Approximate values from a learned model for real and hypothetical materials (not calculations):

ML-r2SCAN meta-GGA gives the hafnium vanadium nitride Hf₃VN [R-3m, rhombohedral] an interband ε2 (0.75 eV) of 36.

ML-r2SCAN meta-GGA predicts that PdAu2Al6 [Immm] has an interband ε2 (0.75 eV) of 16.

ML-r2SCAN meta-GGA predicts that intermetallic BiTiIr₂ [Fm-3m, cubic] has an interband ε2 (0.75 eV) of 34.

ML-r2SCAN meta-GGA predicts that the sodium cadmium fluoride Na₃Cd₄F₁₂ [Im-3, cubic] has an interband ε2 (0.75 eV) of 0.34.

ML-r2SCAN meta-GGA gives intermetallic Ca₄V₂Pd₅ [P2/m, monoclinic] an interband ε2 (0.75 eV) of 43.

ML-r2SCAN meta-GGA predicts that the holmium nickel phosphide HoNi₃P₂ [C2/m, monoclinic] has an interband ε2 (0.75 eV) of 43.

ML-r2SCAN meta-GGA predicts that Ta₆ScLaGe₂C₅ [P1, triclinic] has an interband ε2 (0.75 eV) of 40.

ML-r2SCAN meta-GGA gives intermetallic La₂Co₃Ir [R-3m, rhombohedral] an interband ε2 (0.75 eV) of 46.

ML-r2SCAN meta-GGA predicts that the calcium yttrium rhodium silicide CaYRhSi₂ [C2/m, monoclinic] has an interband ε2 (0.75 eV) of 28.

ML-r2SCAN meta-GGA predicts that Au₈PtPd₂Mo₈Ag₆ [P-4m2, tetragonal] has an interband ε2 (0.75 eV) of 66.

ML-r2SCAN+rVV10 gives Zn₇Y₂Ba₄Sb₂P₇ [Cmmm, orthorhombic] an interband ε2 (0.75 eV) of 2.5.

ML-r2SCAN meta-GGA gives the strontium tin germanide SrSnGe [P-3m1, trigonal] an interband ε2 (0.75 eV) of 4.2.

ML-r2SCAN+rVV10 predicts that TiSeS [I4mm, tetragonal] has an interband ε2 (0.75 eV) of 7.

ML-r2SCAN meta-GGA predicts that AuSc₄NSe [Imm2, orthorhombic] has an interband ε2 (0.75 eV) of 26.

ML-r2SCAN meta-GGA gives Y₃Mg₂In₁₂SiPd₉ [P1, triclinic] an interband ε2 (0.75 eV) of 52.

ML-r2SCAN meta-GGA predicts that intermetallic Mn₈RhPd₃ [P4/mmm, tetragonal] has an interband ε2 (0.75 eV) of 33.